Estimates, from a fitted model

For each compound: ML-estimated Debye temperature [K]; ML-estimated volume per atom [Å^3]
monoclinic Fe2AsH13C6I2O11 (space group #9) = 260 12.33
LaGa0.49Si1.51 = 354 22.3
In2Ir3 = 252 17.19
PbCo2Y = 269 17.80
Sn2Mg2Li2Ba = 270 26.1
rhombohedral Sn2Na3 (space group #166) = 202 29.5
Ba2CuMoO6 = 360 13.32
Sm0.04Pr0.96Os4As12 = 345 18.24
Gd4RhMg0.99Sc0.01 = 184 27.5
Sn13Ir4Ba3 = 215 24.9
TaSnPt2Lu = 216 18.88
AlTaP2 = 416 16.41
PtCaP = 291 19.54
Nb0.5Mn2.5 = 419 13.31
GaTi4Si2O = 547 13.89
Zr3Cr2CoSi3 = 465 15.47
Na2Ce = 149 39.8